Surrogate-model predictions

The C_O-Te_O complex in rutile SnO2 (P42/mnm) was studied in surrogate HSE06 (remark: shallow levels aren't counted), where its position of the +2/0 level above the VBM equals 2.5 eV.
The In-on-Ti substitution paired with Ca occupying one Ti site at nearest-neighbour distance in anatase TiO2 (I41/amd) was studied in ML-predicted HSE06 (remark: shallow levels aren't counted), where its position of the -1/-3 level above the VBM equals 1.42 eV.
A complex of Hf on the Ga site and a Be atom at an interstitial site in wurtzite GaN was studied in estimated HSE06 (remark: shallow levels aren't counted), where its position of the +3/+1 level above the VBM equals 2.84 eV.
Within ML-estimated HSE06, Ta on Hf's site next to interstitial Ni in monoclinic HfO2 (P21/c) (remark: shallow levels aren't counted) is found to have a 0/-1 ionization level above the VBM of 5.01 eV.
Within surrogate HSE06, one W atom in place of a host Ga atom immediately neighbouring one Si atom in place of a host Sb atom in zinc-blende GaSb (remark: shallow levels aren't counted) is found to have an energy of the 0/-1 transition above the valence band top of 0.75 eV.
Within estimated HSE06, a B atom occupying an Al site next to a N_O substitution in corundum (Al2O3) (remark: shallow levels aren't counted) is found to have a transition level above valence band (+4/+3) of 0.27 eV.
The Cu_i defect paired with the O_C substitutional defect at nearest-neighbour distance in 4H-SiC was studied in ML-predicted HSE06 (remark: shallow levels aren't counted), where its location of ε(0/-1) above the valence band edge equals 3.03 eV.
Within ML-HSE06, Zr on Si's site next to interstitial Be in hafnon, HfSiO4 (remark: shallow levels aren't counted) is found to have a ε(-2/-3) referenced to the valence band edge of 7.15 eV.
One Y atom in place of a host Al atom next to one Sc atom in place of a host Al atom in wurtzite AlN was studied in surrogate HSE06 (remark: shallow levels aren't counted), where its E(+1/0) − E_VBM equals 0.17 eV.
The Sr_La substitutional defect immediately neighbouring As on the O sublattice in rhombohedral LaAlO3 was studied in surrogate HSE06 (remark: shallow levels aren't counted), where its ε(+4/+2) above the valence band maximum equals 1.36 eV.
Within ML-predicted HSE06, the nearest-neighbour configuration of substitutional Te on the O site and the K interstitial in alpha-quartz SiO2 (P3221) (remark: shallow levels aren't counted) is found to have a location of ε(+2/+1) above the valence band edge of 0.97 eV.
Within estimated HSE06, Zn substituting for In immediately neighbouring the Nb-on-In substitution in zinc-blende InP (remark: shallow levels aren't counted) is found to have a E(+1/0) − E_VBM of 1.04 eV.
A nearest-neighbor pair of interstitial oxygen and selenium replacing a nitrogen atom in β-Si3N4 was studied in surrogate HSE06 (remark: shallow levels aren't counted), where its transition level above valence band (+1/-1) equals 1.67 eV.
Within ML-HSE06, Zn on the Ge site beside Mg in place of one Ge atom in rutile GeO2 (remark: shallow levels aren't counted) is found to have a transition level above valence band (-2/-3) of 1.95 eV.
A complex of C on the O site and Mn substituting for La in hexagonal La2O3 was studied in estimated HSE06 (remark: shallow levels aren't counted), where its +7/+6 thermodynamic level (from VBM) equals 0.5 eV.
Within surrogate HSE06, Re on Sc's site next to interstitial N in bixbyite Sc2O3 (remark: shallow levels aren't counted) is found to have a location of ε(-1/-2) above the valence band edge of 4.42 eV.